Surrogate-model predictions

According to surrogate r²SCAN+rVV10, Pa-3 PdAs2(111) on I4/mmm In(101) has a work per unit area to separate the interface into two free surfaces of 1.71 J/m^2. At the surrogate r²SCAN+rVV10 level, PdAs2(100) (Pa-3)/HgIn(10-14) (R-3m) shows a work per unit area to separate the interface into two free surfaces of 1.36 J/m^2. At the surrogate r²SCAN+rVV10 level, Hf2S(10-10) (P63/mmc)/TaSe3(10-1) (P21/m) shows a work per unit area to separate the interface into two free surfaces of 1.95 J/m^2. At the surrogate r²SCAN+rVV10 level, P63/mcm Ti5Si3(10-11) on Pm-3m VRh3(110) shows a work per unit area to separate the interface into two free surfaces of 5.06 J/m^2.